Machine-learning estimates for known or invented materials (not simulated directly).

| crystal | symmetry | method | bulk modulus [GPa] |
|---|---|---|---|
| CaSi(PO$_4$)$_2$ | C2/m, No. 12 | ML-r²SCAN+rVV10 | 105 |
| EuHf5Si | R-3m | ML-r2SCAN | 88 |